titanium aluminide (101)/osmium(0001) junction
functional: ML-r²SCAN+rVV10
contact potential difference Φ(TiAl) − Φ(Os): -1.0 eV

CuAu₃(111)/Pm(0001) junction
functional: ML-r²SCAN+rVV10
contact potential difference Φ(CuAu₃) − Φ(Pm): 1.8 eV

SrHg(100)/PtSn(101̄1) junction, fit 2
functional: ML-r²SCAN+rVV10
contact potential difference Φ(SrHg) − Φ(PtSn): -1.5 eV

C2/m NbAs2(001) on P-6m2 MoC(11-20)
functional: ML-r²SCAN+rVV10
contact potential difference Φ(NbAs₂) − Φ(MoC): -0.4 eV

tungsten disilicide (101)/aluminum diboride (0001) junction
functional: ML-r²SCAN+rVV10
contact potential difference Φ(WSi₂) − Φ(AlB₂): -0.5 eV

MgCu₂(111)/Nb₂AlC(0001) junction
functional: ML-r²SCAN+rVV10
contact potential difference Φ(MgCu₂) − Φ(Nb₂AlC): -0.3 eV

YIr₂(110)/niobium disilicide (101̄1) junction
functional: ML-r²SCAN+rVV10
contact potential difference Φ(YIr₂) − Φ(NbSi₂): -0.1 eV

tantalum monoboride (001)/YRh₂(100) junction
functional: ML-r²SCAN+rVV10
contact potential difference Φ(TaB) − Φ(YRh₂): -0.5 eV